RuIr3GaGe3 (R3)
functional: ML-r2SCAN+rVV10
Poisson ratio: 0.331

WFePdNb (I-4m2)
functional: ML-DFT (r2SCAN)
density: 12.3 g/cm³

Cs6H3Br2Cl (C2/m, #12)
functional: ML-r2SCAN+rVV10
predicted least direct gap: 3.58 eV

silver niobium sulfide (AgNbS2) (R-3m, #166)
functional: ML-DFT (r2SCAN)
states at Fermi level: 0.375 per eV per atom

Ti3CB2 (Immm)
functional: ML-DFT (r2SCAN)
reflectance (450 nm): 47.2 %

Pt2Mo2Ti3 (C2/m), neutral Mo vacancy, Mo-rich
functional: ML-DFT (r2SCAN)
change of net moment: 0.01 μB

La-Eu-Ir compound LaEuIr4 (F-43m, #216)
functional: ML-DFT (r2SCAN)
daylight through a 10 nm film: 15.8 %

La-Rh-Al-In compound La2Rh4AlIn3 (P-4m2, #115)
functional: ML-DFT (r2SCAN)
permittivity at 633 nm (ε1): -1.7